Calculated results with some random noise added

| Compound | Symmetry | Case | Theory | Remark | (+1/-1) transition level below the conduction band [eV] |
|---|---|---|---|---|---|
| α-quartz SiO2 | P3221 | Ge on Si's site next to P on Si's site | approximate HSE06 | the host may rearrange around Ge_Si–P_Si(-1) | 2.11 |